Estimates, from a fitted model

Columns: ML-estimated polycrystalline bulk modulus [gigapascals]; ML-estimated thermal conductivity [W m⁻¹ K⁻¹]; ML-estimated average volume per atom [Å³]; ML-estimated polycrystalline Young's modulus [GPa]
SnIrY4 [No. 216] | 72 1.14 26 92
V2CP0.25As0.75 | 209 23.0 11.7 304
K3Se4 | 18.3 0.88 32 25.8
Al2Co3Ge3 | 148 42.5 14.0 194
Al4GeC4 | 167 11.4 11.7 254
CeSi2Te2 | 44.3 3.14 27 67
F3N | 3.77 2.02 15.7 7.2
PtZr2LaF15 | 32.7 1.21 14.6 48.1
Ni3Y2 | 97 14.9 17.4 95
V2Zn5C2N8 | 111 4.62 12.2 113
AlTi3BN | 178 22.2 12.3 319
Bi3Eu3Cs9P4 | 14.3 0.60 43 17.7
RbInSiO4 | 67 2.45 15.3 87
Ca3O | 31.9 47.3 30 31.3
GaLi2O3 | 80 9.8 10.3 115
Fe2BaSb2 | 56 1.99 24 79